Compound  Theory  Remark  Predicted band gap E_g including band-tail states [eV]
amorphous 72.6Ta2O5-23SiO2-4.4Sc2O3 (mol%)  ML-hybrid DFT (HSE06)  a learned potential made the glass  4.7